Q: What does ML-r2SCAN+rVV10 give for hexagonal Si₃N₄(101̄0) on a TlBr(100) substrate (remark: this method failed a lab check)?
A: The interfacial work of separation is 0.89 J m-2.

Q: What does ML-r2SCAN+rVV10 give for P42/m PdS(001) on Cmcm ZrGe2(010) (remark: this method failed a lab check)?
A: The interfacial work of separation is 2.54 J m-2.

Q: What does ML-r2SCAN+rVV10 give for MgO(100) on a Rb₂Se₃(010) substrate (remark: this method failed a lab check)?
A: The interfacial work of separation is 0.35 J m-2.

Q: What does ML-r2SCAN+rVV10 give for P63/mmc LaSeF(0001) on P21/m ZrSe3(001) (remark: this method failed a lab check)?
A: The interfacial work of separation is 0.30 J m-2.

Q: What does ML-r2SCAN+rVV10 give for PrMg₂(111) on a Ni(111) substrate (remark: this method failed a lab check)?
A: The interfacial work of separation is 3.09 J m-2.

Q: What does ML-r2SCAN+rVV10 give for P21/m Ir4Si5(001) on Fm-3m Co2FeAl(111) (remark: this method failed a lab check)?
A: The interfacial work of separation is 4.70 J m-2.

Q: What does ML-r2SCAN+rVV10 give for Cmcm CrB(010) on P-43m Cu3VSe4(110), fit 2 (remark: this method failed a lab check)?
A: The interfacial work of separation is 2.16 J m-2.

Q: What does ML-r2SCAN+rVV10 give for Fm-3m SrF2(111) on Pmc21 ScAlN2(110) [wurtzite (10-10)] (remark: this method failed a lab check)?
A: The interfacial work of separation is 1.12 J m-2.